Formula; Symmetry; Functional; Static permittivity
hexagonal BaTeOS; P6₃mc, hexagonal; ML-r²SCAN; 15
trigonal K₂SnS₆O₂₁; P-3, trigonal; ML-HSE; 5.6
triclinic CaScB₃O₇; P-1, triclinic; ML-r²SCAN; 10
Mg3AsP; P3m1; ML-HSEsol; 20